Estimates from a network trained on simulations for possibly hypothetical materials (not simulated directly):

Calculations on the (010) surface plane of barium copper iridium oxide Ba₂Cu₃IrO₈ (space group Cmm2) with ML-DFT (r2SCAN) yield a workfunction of 4.07 eV. Calculations on the (100) surface of Na2Ca3BiO6 (space group C2/m) with ML-DFT (r2SCAN) yield a workfunction of 3.53 eV. Calculations on the (010) surface of Na3LaAl3Cd4 (space group Pc) with ML-DFT (r2SCAN) yield a workfunction of 3.15 eV. Calculations on the (111) surface of HfCuZn4 (space group P4/mmm) with ML-DFT (r2SCAN) yield a workfunction of 4.22 eV. With ML-DFT (r2SCAN), we obtain for the (213) surface plane of titanium gallium silicide Ti₄GaSi₇ (space group I-4m2) a workfunction of 4.37 eV. With ML-DFT (r2SCAN), we obtain for the (01-18) surface of K2PaTe3O12 (space group R-3m) a workfunction of 5.07 eV. Calculations on the (100) surface of SrLaTiO4 (space group I4mm) with ML-DFT (r2SCAN) yield a workfunction of 2.19 eV. Calculations on the (100) surface plane of calcium palladium germanide Ca₃Pd₃Ge₂ (space group Pnma) with ML-DFT (r2SCAN) yield a workfunction of 2.78 eV. With ML-DFT (r2SCAN), we obtain for the (10-3) surface plane of Cu₅Ge₂Bi₂Se₆ (space group P2/m) a workfunction of 4.78 eV. Calculations on the (10-12) surface of Ti5Sn3 (space group P63/mcm) with ML-DFT (r2SCAN) yield a workfunction of 4.22 eV. With ML-DFT (r2SCAN), we obtain for the (110) surface plane of strontium rhodium indium germanide SrRh₂InGe (space group P4/nmm) a workfunction of 3.52 eV. Calculations on the (20-21) surface of ThRh2 (space group P63/mmc) with ML-r2SCAN+rVV10 yield a workfunction of 3.54 eV.